Crystal	Symmetry	System	Theory	Result
Li₃LaMn₂W₂O₁₂	P1	lithium vacancy diffusion, ion charge: 2, path: the easiest	ML-r2SCAN+U on a learned potential's paths	migration barrier 1.2 eV
Ni₄RhMn₄	P2₁/c	-	ML-DFT-r2SCAN	formation energy per atom -0.2 eV/atom